Surrogate-model predictions

| Crystal | Method | Remark | Ideal work of separation [J/m²] |
|---|---|---|---|
| cubic Ni3Ge(111)/cubic TiC(100) interface | surrogate r²SCAN+rVV10 | - | 2.83 |
| cubic LiTl(110)/hexagonal MgMoN2(0001) interface | surrogate r²SCAN+rVV10 | this method failed a lab check: work of separation | 1.69 |
| tetragonal ZrAl3(101)/hexagonal PbI2(0001) [4H polytype] interface | surrogate r²SCAN+rVV10 | this method failed a lab check: work of separation | 0.58 |
| Ag(111) on top of ζ-Fe2N-type V2C(111) | surrogate r²SCAN+rVV10 | this method has passed no lab check, and failed one on pairs that react | 2.39 |
| tetragonal YSi2(001)/cubic NdPt2(100) interface | surrogate r²SCAN+rVV10 | - | 3.56 |
| cubic Mo3Ga(100)/hexagonal AlTi4N3(0001) interface | surrogate r²SCAN+rVV10 | - | 5.03 |
| hexagonal NbN(10-11)/tetragonal AcOCl(001) interface | surrogate r²SCAN+rVV10 | this method failed a lab check: work of separation | 0.73 |
| Cmcm ScGe(001) on Fm-3m Ni(100) | surrogate r²SCAN+rVV10 | - | 3.6 |
| cubic LuNiSb(100)/rhombohedral CuGaO2(01-12) interface | surrogate r²SCAN+rVV10 | - | 1.45 |
| tetragonal Hf3Ge2(110)/hexagonal Zr(10-10) interface | surrogate r²SCAN+rVV10 | - | 3.74 |
| orthorhombic HfSi(110)/cubic AlSb(110) interface | surrogate r²SCAN+rVV10 | this method failed a lab check: work of separation | 1.43 |
| Fm-3m HfC(100) on Fm-3m KF(100) | surrogate r²SCAN+rVV10 | this method failed a lab check: work of separation | 0.38 |